Machine-learning estimates, not calculations

rhombohedral CdCl2 (0001)/rhombohedral SbI3 (0001) / ML-estimated r2SCAN+rVV10 / ideal work of separation: 0.18 J m⁻²
P4/nmm Ba2OTe(001) on R-3m Sb2Te2Se(0001) / ML-estimated r2SCAN+rVV10 / ideal work of separation: 0.34 J m⁻²
cubic MgAg (100)/thortveitite-type In2Si2O7 (010) / ML-estimated r2SCAN+rVV10 (remark: this method failed a lab check: work of separation) / ideal work of separation: 2.45 J m⁻²
P4/mmm CuAu(001) on Pmmn Cu3Al(021) / ML-estimated r2SCAN+rVV10 / ideal work of separation: 3.1 J m⁻²
Fm-3m MgO(100) on Fm-3m Rb2O(100) / ML-estimated r2SCAN+rVV10 / ideal work of separation: 0.21 J m⁻²
tetragonal TiH2 (112)/rhombohedral CsICl2 (10-11) / ML-estimated r2SCAN+rVV10 (remark: this method failed a lab check: work of separation) / ideal work of separation: 1.85 J m⁻²
P-6m2 ZrTe(11-20) on P-3m1 Sm2O2S(0001) / ML-estimated r2SCAN+rVV10 (remark: this method failed a lab check: work of separation) / ideal work of separation: 1.5 J m⁻²
body-centered cubic Ta (100)/orthorhombic ZrSi (010) / ML-estimated r2SCAN+rVV10 / ideal work of separation: 3.58 J m⁻²